Estimated by a model fitted to DFT

{"formula": "SiC", "sg": "P63mc", "case": "vacancy-mediated Nb_Si (V_Si partner) in the +1 charge state, 4H", "xc": "estimated HSE06", "energy barrier for diffusion (excluding formation) [eV]": 6.22}